Predictions of a model fitted to DFT for materials that may not exist (not calculations):

TlV on amorphous ZrO2 | ML-r²SCAN (remark: a learned potential made the glass) | unrelaxed Wad 0.7 J/m^2
Ir3Mo on amorphous SiO2 | ML-r²SCAN (remark: a learned potential made the glass) | unrelaxed Wad 0.9 J/m^2
Os3Y on amorphous ZrO2 | ML-r²SCAN (remark: a learned potential made the glass) | unrelaxed Wad 3.4 J/m^2
crystalline La on amorphous ZrO2 with 7 O/nm² between them | ML-r²SCAN (remark: a learned potential made the glass) | unrelaxed Wad 4.1 J/m^2
alumina covered by crystalline Ir3Zr | ML-r²SCAN (remark: a learned potential made the glass) | unrelaxed Wad 2.8 J/m^2
hafnium oxide covered by crystalline Zr3TaC4 | ML-r²SCAN (remark: a learned potential made the glass) | unrelaxed Wad 1.8 J/m^2
alumina covered by crystalline Ir3Tc, interfacial oxygen 2 nm⁻² | ML-r²SCAN (remark: a learned potential made the glass) | unrelaxed Wad 1.5 J/m^2
alumina covered by crystalline Hf3InN4 | ML-r²SCAN (remark: a learned potential made the glass) | unrelaxed Wad 1.1 J/m^2
hafnium silicate covered by Re3La | ML-r²SCAN (remark: a learned potential made the glass) | unrelaxed Wad 2.0 J/m^2
zirconia covered by crystalline AlTc, interfacial oxygen 2 nm⁻² | ML-r²SCAN (remark: a learned potential made the glass) | unrelaxed Wad 2.9 J/m^2
crystalline TaVN2 on amorphous HfO2 with 7 O/nm² between them | ML-r²SCAN (remark: a learned potential made the glass) | unrelaxed Wad 4.1 J/m^2
alumina covered by Bi3Sr | ML-r²SCAN (remark: a learned potential made the glass) | unrelaxed Wad 1.1 J/m^2
Hf3Rh on amorphous SiO2 | ML-r²SCAN (remark: a learned potential made the glass) | unrelaxed Wad 3.0 J/m^2
silica covered by Pb3Ta | ML-r²SCAN (remark: a learned potential made the glass) | unrelaxed Wad 0.0 J/m^2
zirconia covered by crystalline Ti3TaC4, interfacial oxygen 7 nm⁻² | ML-r²SCAN (remark: a learned potential made the glass) | unrelaxed Wad 3.2 J/m^2
hafnium oxide covered by MoRu, interfacial oxygen 7 nm⁻² | ML-r²SCAN (remark: a learned potential made the glass) | unrelaxed Wad 2.6 J/m^2
zirconia covered by largely disordered Lu3Tl | ML-r²SCAN (remark: a learned potential made the glass) | unrelaxed Wad 4.9 J/m^2
hafnium oxide covered by largely disordered PtTi, interfacial oxygen 2 nm⁻² | ML-r²SCAN (remark: a learned potential made the glass) | unrelaxed Wad 4.1 J/m^2
zirconia covered by largely disordered Ti3Zr | ML-r²SCAN (remark: a learned potential made the glass) | unrelaxed Wad 4.9 J/m^2
hafnium silicate covered by crystalline Pt3WN4 | ML-r²SCAN (remark: a learned potential made the glass) | unrelaxed Wad 1.0 J/m^2
V3W on amorphous SiO2 | ML-r²SCAN (remark: a learned potential made the glass) | unrelaxed Wad 2.5 J/m^2
hafnium oxide covered by largely disordered MgSc, interfacial oxygen 7 nm⁻² | ML-r²SCAN (remark: a learned potential made the glass) | unrelaxed Wad 3.5 J/m^2
silica covered by TaTi | ML-r²SCAN (remark: a learned potential made the glass) | unrelaxed Wad 3.2 J/m^2
hafnium oxide covered by crystalline Zr3TiN4 | ML-r²SCAN (remark: a learned potential made the glass) | unrelaxed Wad 2.2 J/m^2